# ML estimates for materials that may not exist (not calculations)

ML-hybrid DFT (HSE06) run on orthorhombic Na2CdTe2 [Ibam], tellurium on the sodium site (remark: further charges may be stable) finished: ε(+1/0) − E_v = 0.93 eV
ML-DD-RSH-CAM run on tetragonal ZnAs2 [P4_32_12], oxygen replacing arsenic (remark: further charges may be stable) finished: ε(+1/0) − E_v = 0.78 eV
ML-r2SCAN+rVV10 with HSE06 band edges run on Al4As3P [P-43m], interstitial As (remark: further charges may be stable) finished: ε(+1/0) − E_v = 1.13 eV
ML-r2SCAN with HSE06 band edges run on rhombohedral RhF3 [R-3c], sulfur replacing fluorine (remark: further charges may be stable) finished: ε(+1/0) − E_v = 0.91 eV
ML-r2SCAN with HSE06 band edges run on monoclinic CoCr2Se3S [Cm], chromium on the cobalt site (remark: further charges may be stable) finished: ε(+1/0) − E_v = 0.87 eV
ML-DD-RSH-CAM run on tetragonal BaHgCd2S4 [I-42m], yttrium replacing mercury (remark: further charges may be stable) finished: ε(+1/0) − E_v = 2.43 eV
ML-r2SCAN+rVV10 with HSE06 band edges run on monoclinic HfPoSe4 [C2/m], niobium replacing polonium (remark: further charges may be stable) finished: ε(+1/0) − E_v = 0.69 eV
ML-r2SCAN with HSE06 band edges run on monoclinic B2Ti4O11 [C2/c], titanium on the boron site (remark: further charges may be stable) finished: ε(+1/0) − E_v = 3.67 eV
ML-r2SCAN with HSE06 band edges run on Ba2YSbO6 [Fm-3m], W on Sb's site (remark: further charges may be stable) finished: ε(+1/0) − E_v = 3.94 eV
ML-r2SCAN with HSE06 band edges run on monoclinic Cu2ZnSiTe3S [Cm], nitrogen replacing silicon (remark: further charges may be stable) finished: ε(+1/0) − E_v = 0.19 eV
ML-r2SCAN+rVV10 with HSE06 band edges run on orthorhombic Al2In3Ga4Sb9 [Pca2_1], missing antimony atom (remark: further charges may be stable) finished: ε(+1/0) − E_v = 0.27 eV
ML-hybrid DFT (HSE06) run on orthorhombic LaAcBeS4 [Imma], interstitial beryllium (remark: further charges may be stable) finished: ε(+1/0) − E_v = 2.04 eV
ML-hybrid DFT (HSE06) run on MgGa2O4 [P4122], N on O's site (remark: further charges may be stable) finished: ε(+1/0) − E_v = 1.27 eV
ML-DD-RSH-CAM run on orthorhombic HgCd2Se2S [Cmc2_1], tin replacing cadmium (remark: further charges may be stable) finished: ε(+1/0) − E_v = 1.52 eV
ML-hybrid DFT (HSE06) run on cubic Sr3Mg3Te2O12 [Ia-3d], fluorine replacing oxygen (remark: further charges may be stable) finished: ε(+1/0) − E_v = 3.73 eV
ML-r2SCAN with HSE06 band edges run on monoclinic Sc2O3 [C2/m], zirconium replacing scandium (remark: further charges may be stable) finished: ε(+1/0) − E_v = 4.73 eV